Values estimated by a neural network for known or invented materials:

| compound | symmetry | system | method | adsorption energy E_ads of CO calculated using HSE06 with the D4 dispersion correction [eV] |
|---|---|---|---|---|
| Zn2YCrO5 | P63/mmc, no. 194 | (0001) slab | an ML model of the study of adsorption in HSE06+D4 (starting from r2SCAN's structures) | -0.76 |